Estimates, from a fitted model

For each compound: ML-estimated lattice constant c [nm]; ML-estimated bulk modulus [GPa]
P-62m ErInAg0.1Pt0.9: 0.4224 110
P-62m YbInPd: 0.4542 80
I4mm Si0.8Ge0.2As: 1.069 44
I41/amd AlTlS4: 0.920 22
I41/amd Cs4CeSbCl12: 1.415 12
I4/mmm CaSi2Ir2: 1.028 150
P63 Dy3BMoO9: 0.567 130
P4/nmm EuMnPCl: 1.033 43
P4mm SrTmFeCuO5: 0.764 120
P63/mmc Hf3Ga1.1C1.53N0.27: 1.992 180
P4/mmm KSr2Ta3O10: 1.658 110
P-421m KNa2Be2F7: 0.760 35
P63/mmc Re0.77Te0.23Ni2: 0.645 220
R-3m LiRuO2: 1.294 140
P4/mmm YDyRu4B4: 0.813 180
P-3m1 Ba2CoOsO6: 0.936 140